a NiSi/AlGaN2(0001) Schottky junction was studied in ML-r2SCAN, where its interface energy equals 1.40 J/m².

Within ML-r2SCAN, a La/InAlP2(001) Schottky junction is found to have an interface energy of -3.32 J/m².

Within ML-r2SCAN, a Ta2B/AlGaN2(10-10) Schottky junction is found to have an interface energy of 1.73 J/m².

a NbCrN/InGaAs2(001) Schottky junction was studied in ML-r2SCAN, where its interface energy equals 0.39 J/m².

Within ML-r2SCAN, an YRh/GaN(0001) Schottky junction is found to have an interface energy of 0.94 J/m².

an ErH2/AlN(000-1) Schottky junction was studied in ML-r2SCAN, where its interface energy equals 1.75 J/m².

MoB on InGaAs2(001) was studied in ML-r2SCAN, where its interface energy equals 1.85 J/m².

HfGe2 on 3C-SiC(001) was studied in ML-r2SCAN, where its interface energy equals 1.85 J/m².

an Y3Ge5/InGaAs2(110) Schottky junction was studied in ML-r2SCAN, where its interface energy equals -0.16 J/m².

Within ML-r2SCAN, a RhSi/4H-SiC(000-1) Schottky junction is found to have an interface energy of 1.76 J/m².

Within ML-r2SCAN, an Yb/AlN(10-10) Schottky junction is found to have an interface energy of 1.29 J/m².

Within ML-r2SCAN, a C49-TiSi2/β-Ga2O3(100) Schottky junction is found to have an interface energy of -1.55 J/m².

Within ML-r2SCAN, a Zr5Ge3/β-Ga2O3(100) Schottky junction is found to have an interface energy of -2.32 J/m².

Within ML-r2SCAN, YGa on InP(001) is found to have an interface energy of -1.02 J/m².

V3Si on Ga2AsP(001) was studied in ML-r2SCAN, where its interface energy equals 0.64 J/m².

Within ML-r2SCAN, Ta3Sb on GaN(10-10) is found to have an interface energy of 1.14 J/m².

a W5Si3/InAlP2(001) Schottky junction was studied in ML-r2SCAN, where its interface energy equals 1.35 J/m².

Within ML-r2SCAN, a NiSb2/Ge(001) Schottky junction is found to have an interface energy of 0.77 J/m².

a Mo2C/β-Ga2O3(100) Schottky junction was studied in ML-r2SCAN, where its interface energy equals 2.13 J/m².

a WB2/Si(111) Schottky junction was studied in ML-r2SCAN, where its interface energy equals 1.61 J/m².

Within ML-r2SCAN, ZrNi on 4H-SiC(0001) is found to have an interface energy of 1.28 J/m².

Within ML-r2SCAN, TiPt3 on BP(110) is found to have an interface energy of 1.55 J/m².

Within ML-r2SCAN, a Hf5Sn3/diamond(111) Schottky junction is found to have an interface energy of 2.79 J/m².

TaPd2 on AlP(001) was studied in ML-r2SCAN, where its interface energy equals 0.77 J/m².